Machine-learning estimates, not calculations

Compound; Method; Remark; Interfacial work of separation [J/m^2]
TiS3(001)/TmOI(001); ML-estimated r2SCAN+rVV10; -; 0.23
In(110)/BaHI(001); ML-estimated r2SCAN+rVV10; this method failed a lab check: work of separation; 0.26
LaRh2(111)/BaSiO3(001); ML-estimated r2SCAN+rVV10; this method failed a lab check: work of separation; 1.1
Pb(111)/TiO(20-1); ML-estimated r2SCAN+rVV10; -; 1.38
KAuO2(001)/RuAl2(111); ML-estimated r2SCAN+rVV10; -; 0.31
IrGe(001)/ScSb(100); ML-estimated r2SCAN+rVV10; -; 1.57
interface between Sr(111) and orthorhombic perovskite-structured SrHfO3(001); ML-estimated r2SCAN+rVV10; this method failed a lab check: a work of adhesion's change between two substrates; 0.92
V(110)/Ir2P(100); ML-estimated r2SCAN+rVV10; -; 6.74
Ca2Al2O5(010)/K3OI(110); ML-estimated r2SCAN+rVV10; -; 0.87
YbIn(100)/LaRu2(100); ML-estimated r2SCAN+rVV10; -; 3.05
P63/mmc Os(0001) on F-43m GaAs(111)B; ML-estimated r2SCAN+rVV10; this method failed a lab check: work of separation; 2.66
Ti2AlC(0001)/Ta2C(0001); ML-estimated r2SCAN+rVV10; -; 5.56
CaAg(010)/AlTi4N3(0001); ML-estimated r2SCAN+rVV10; -; 2.17
I4/mcm CuAl2(110) on P212121 BeO2H2(101); ML-estimated r2SCAN+rVV10; this method failed a lab check: work of separation; 0.96
YbIn(110)/Co2MnAl(100); ML-estimated r2SCAN+rVV10; -; 2.91
Sb2Te2Se(0001)/Cd2GeAs4(100); ML-estimated r2SCAN+rVV10; -; 0.35
V3Ge(100)/Y3TaO7(010); ML-estimated r2SCAN+rVV10; this method failed a lab check: work of separation; 1.54
Cd(10-11)/TiB(001); ML-estimated r2SCAN+rVV10; -; 2.59
Ti2C(111)/K2UO4(001); ML-estimated r2SCAN+rVV10; this method failed a lab check: work of separation; 1.94
HfIr3(100)/MnPt(001); ML-estimated r2SCAN+rVV10; -; 6.21
NbPd3(001)/Ni2Ge(001); ML-estimated r2SCAN+rVV10; -; 4.24
TiSi2(111) [Fddd]/Ti2N(210); ML-estimated r2SCAN+rVV10; -; 3.41
Fdd2 Y3Ge5(011) on Fd-3m Ge(100); ML-estimated r2SCAN+rVV10; this method failed a lab check: work of separation; 1.67
interface between Ni(001) and ζ-Fe2N-structured Mo2C(111); ML-estimated r2SCAN+rVV10; this method has passed no lab check, and failed one on pairs that react; 3.91
Ca2SiO4(010)/trigonal SiO2(10-10); ML-estimated r2SCAN+rVV10; -; 3.03
NiS(02-21)/MoSe2(0001); ML-estimated r2SCAN+rVV10; this method failed a lab check: work of separation; 0.35
PtSn(10-11)/Ir3Si4(100); ML-estimated r2SCAN+rVV10; -; 3.03
Pt(001) on Nb2O5(100) (B-type pentoxide structure); ML-estimated r2SCAN+rVV10; this method failed a lab check: a work of adhesion's change between two substrates; 1.24
YGa2(0001)/Ti2InN(0001); ML-estimated r2SCAN+rVV10; -; 3.92
MnAl(001)/ZrW2(100); ML-estimated r2SCAN+rVV10; -; 4.71
Pt(111)/NiPS3(001); ML-estimated r2SCAN+rVV10; this method failed a lab check: work of separation; 1.38
Co2FeAl(110)/NbAs2(20-1); ML-estimated r2SCAN+rVV10; -; 2.91